Rough figures, taken from calculations and perturbed at random

[approximate HSE] HfO2 in Pca21, Si on Hf's site next to Ti on Hf's site (remark: Si_Hf–Ti_Hf(-4) may not be converged): transition level (-3/-4) above Ev = 5.99 eV
[approximate HSE] theta-Al2O3 in C2/m, Hf on Al's site next to Si on Al's site: acceptor ionization energy (0/-1) = 6.37 eV
[approximate HSE] 4H-silicon carbide, pair made of sulfur incorporated on the carbon sublattice and a carbon-site vacancy (remark: S_C–v_C(+4) may not be converged): pairing energy for (S_C-V_C)^•••• formed from S_C^•• + V_C^•• (> 0 is attractive) = -1.57 eV
[approximate HSE] monoclinic gallium(III) oxide, pair made of beryllium incorporated on the gallium sublattice and zirconium incorporated on the gallium sublattice: donor level (+1/0) above Ev = 0.35 eV